Estimates for ideal, clean interfaces

crystal; method; remark; result
KCl(110) with an Ag(001) overlayer; ML-estimated r2SCAN+rVV10; this method failed a lab check: a work of adhesion's change between two substrates; interface separation energy 0.44 J/m^2
hexagonal NiSb(10-10)/cubic BaO(100); ML-estimated r2SCAN+rVV10; this method failed a lab check: work of separation; work of separation per unit area 0.77 J/m^2